Rough figures, taken from calculations and perturbed at random

compound; system; method; binding energy (positive if they attract) (Ti_Hf(0) + O_i(-2) → Ti_Hf–O_i(-2)) [eV]
ferroelectric orthorhombic hafnium(IV) oxide; complex of a Ti-on-Hf substitution and an O interstitial (Ti(Hf)–O(i)); approximate DFT-HSE06; 0.09